Machine-learning estimates, not calculations

* film of I4/mcm Mo5Si3 (101) on P42/mnm NiF2 (101): surrogate r2SCAN+rVV10 (remark: this method failed a lab check: work of separation) work of separation 1.39 J m⁻²